{"formula": "Ni(111) on WSi2(110) (molybdenum disilicide structure)", "xc": "ML-r²SCAN+rVV10", "remark": "this method failed a lab check", "work of separation [J/m²]": 4.6}
{"formula": "monoclinic Ag2GeSTe3Zn", "sg": "Cm, monoclinic", "case": "point defect Al_{Zn}", "xc": "ML-DD-RSH-CAM", "remark": "further charges may be stable", "transition level above valence band (+1/0) [eV]": 0.7}
{"formula": "orthorhombic LiSnTe2Tl(1 0 1) surface", "sg": "Pnma, orthorhombic", "xc": "ML-r²SCAN+rVV10", "ionization potential [eV]": 4.2}
{"formula": "amorphous Si0.73Sc0.17Zr0.1O1.92", "xc": "an ML model of a learned potential", "density [g/cm³]": 2.6}